Machine-learning estimates, not calculations

When interstitial hydrogen paired with a substitutional tellurium dopant in Ge is calculated with ML-HSE06, the E$_{bind}$ for Fermi energy at mid-gap (positive = bound) is 1.16 eV.
We ran surrogate HSE06 on In on Si's site next to interstitial F in 4H-SiC (P63mc) and found that its E$_{bind}$ for neutral pair from neutral constituents (positive = bound) is 2.24 eV.
We ran ML-estimated HSE06 on boron on the zirconium site paired with aluminum on the zirconium site in ordered Hf$_{0.5}$Zr$_{0.5}$O$_{2}$ (Pc) (long-range-ordered alloy) and found that its E$_{bind}$ for Fermi energy at the conduction band edge (positive = bound) is 0.11 eV.
When gallium on the aluminum site paired with carbon on the aluminum site in AlN is calculated with ML-HSE06, the E$_{bind}$ for (C$_{\mathrm{Al}}$–Ga$_{\mathrm{Al}}$)[+1] formed from C$_{\mathrm{Al}}$[+1] + Ga$_{\mathrm{Al}}$[0] (positive = bound) is 0.04 eV.
When interstitial nickel paired with silicon on the gallium site in GaP is calculated with estimated HSE06, the E$_{bind}$ for (Si$_{\mathrm{Ga}}$–Ni$_{\mathrm{i}}$)[+1] formed from Si$_{\mathrm{Ga}}$[+1] + Ni$_{\mathrm{i}}$[0] (positive = bound) is 0.09 eV.
When lithium on the silicon site paired with iron on the silicon site in alpha-quartz SiO$_{2}$ (P3$_{2}$21) is calculated with ML-predicted HSE06, the E$_{bind}$ for (Fe$_{\mathrm{Si}}$–Li$_{\mathrm{Si}}$)[+1] formed from Fe$_{\mathrm{Si}}$[0] + Li$_{\mathrm{Si}}$[+1] (positive = bound) is 1.65 eV.
We ran ML-HSE06 on As on N's site next to F on N's site in wurtzite GaN (P63mc) and found that its E$_{bind}$ for (As$_{\mathrm{N}}$–F$_{\mathrm{N}}$)[+2] formed from As$_{\mathrm{N}}$[0] + F$_{\mathrm{N}}$[+2] (positive = bound) is 0.21 eV.
We ran ML-HSE06 on tin on the indium site paired with selenium on the oxygen site in bixbyite In$_{2}$O$_{3}$ and found that its E$_{bind}$ for neutral pair from neutral constituents (positive = bound) is -0.01 eV.
We ran ML-predicted HSE06 on interstitial manganese paired with scandium on the zinc site in ZnO and found that its E$_{bind}$ for (Sc$_{\mathrm{Zn}}$–Mn$_{\mathrm{i}}$)[0] formed from Sc$_{\mathrm{Zn}}$[+1] + Mn$_{\mathrm{i}}$[0] + e⁻ (positive = bound) is 0.21 eV.
When magnesium on the hafnium site paired with fluorine on the oxygen site in hafnon (HfSiO$_{4}$) is calculated with ML-predicted HSE06, the E$_{bind}$ for (F$_{\mathrm{O}}$–Mg$_{\mathrm{Hf}}$)[+1] formed from F$_{\mathrm{O}}$[+1] + Mg$_{\mathrm{Hf}}$[0] (positive = bound) is 0.68 eV.
When tellurium on the oxygen site paired with sodium on the cerium site in ceria (CeO$_{2}$) (Fm-3m) is calculated with ML-predicted HSE06, the E$_{bind}$ for (Na$_{\mathrm{Ce}}$–Te$_{\mathrm{O}}$)[-3] formed from Na$_{\mathrm{Ce}}$[-3] + Te$_{\mathrm{O}}$[0] (positive = bound) is 1.13 eV.
We ran ML-HSE06 on interstitial nitrogen paired with interstitial fluorine in monoclinic HfO$_{2}$ and found that its E$_{bind}$ for (F$_{\mathrm{i}}$–N$_{\mathrm{i}}$)[0] formed from F$_{\mathrm{i}}$[-1] + N$_{\mathrm{i}}$[+1] (positive = bound) is 1.02 eV.
When gallium on the zinc site paired with boron on the indium site in InGaZnO$_{4}$ (P2/m) (long-range-ordered alloy) is calculated with estimated HSE06, the E$_{bind}$ for (B$_{\mathrm{In}}$–Ga$_{\mathrm{Zn}}$)[+2] formed from B$_{\mathrm{In}}$[+1] + Ga$_{\mathrm{Zn}}$[+1] (positive = bound) is -0.16 eV.
We ran estimated HSE06 on Ga on Mg's site next to Sb on Mg's site in MgO (Fm-3m) and found that its E$_{bind}$ for (Ga$_{\mathrm{Mg}}$–Sb$_{\mathrm{Mg}}$)[+4] formed from Ga$_{\mathrm{Mg}}$[+1] + Sb$_{\mathrm{Mg}}$[+3] (positive = bound) is -1.09 eV.
When fluorine on the phosphorus site paired with cadmium on the indium site in InP is calculated with surrogate HSE06, the E$_{bind}$ for (Cd$_{\mathrm{In}}$–F$_{\mathrm{P}}$)[+1] formed from Cd$_{\mathrm{In}}$[-1] + F$_{\mathrm{P}}$[+2] (positive = bound) is 1.12 eV.
We ran ML-predicted HSE06 on interstitial sodium paired with lithium on the copper site in Cu$_{2}$O (Pn-3m) and found that its E$_{bind}$ for (Li$_{\mathrm{Cu}}$–Na$_{\mathrm{i}}$)[+1] formed from Li$_{\mathrm{Cu}}$[0] + Na$_{\mathrm{i}}$[+1] (positive = bound) is 0.11 eV.
When O on N's site next to interstitial Cu in h-BN (P63/mmc) is calculated with estimated HSE06, the E$_{bind}$ for (O$_{\mathrm{N}}$–Cu$_{\mathrm{i}}$)[+2] formed from O$_{\mathrm{N}}$[+1] + Cu$_{\mathrm{i}}$[+1] (positive = bound) is -1.96 eV.
We ran estimated HSE06 on Sc on Ge's site next to interstitial Cu in zinc-blende SiGe (F-43m) (an ordered alloy) and found that its E$_{bind}$ for (Sc$_{\mathrm{Ge}}$–Cu$_{\mathrm{i}}$)[0] formed from Sc$_{\mathrm{Ge}}$[-1] + Cu$_{\mathrm{i}}$[+1] (positive = bound) is 0.68 eV.
We ran ML-predicted HSE06 on interstitial fluorine paired with interstitial beryllium in beta-Ga$_{2}$O$_{3}$ (C2/m) and found that its E$_{bind}$ for neutral pair from neutral constituents (positive = bound) is 3.99 eV.
When rhenium on the zinc site paired with oxygen on the tellurium site in ZnTe is calculated with ML-predicted HSE06, the E$_{bind}$ for Fermi energy at the conduction band edge (positive = bound) is 0.33 eV.
We ran ML-HSE06 on antimony on the tin site paired with gallium on the oxygen site in α-SnO (P4/nmm) and found that its E$_{bind}$ for (Ga$_{\mathrm{O}}$–Sb$_{\mathrm{Sn}}$)[+2] formed from Ga$_{\mathrm{O}}$[+1] + Sb$_{\mathrm{Sn}}$[+1] (positive = bound) is 0.2 eV.
When Ga on As's site next to Nb on Ga's site in zinc-blende GaAs (F-43m) is calculated with ML-estimated HSE06, the E$_{bind}$ for (Ga$_{\mathrm{As}}$–Nb$_{\mathrm{Ga}}$)[-2] formed from Ga$_{\mathrm{As}}$[-2] + Nb$_{\mathrm{Ga}}$[0] (positive = bound) is 0.63 eV.
We ran surrogate HSE06 on a substitutional silicon dopant paired with a substitutional boron dopant in cubic diamond (C) and found that its E$_{bind}$ for neutral pair from neutral constituents (positive = bound) is 0.29 eV.
We ran estimated HSE06 on Cl on Se's site next to Ti on W's site in 2H-WSe2 (P63/mmc) and found that its E$_{bind}$ for neutral pair from neutral constituents (positive = bound) is 2.07 eV.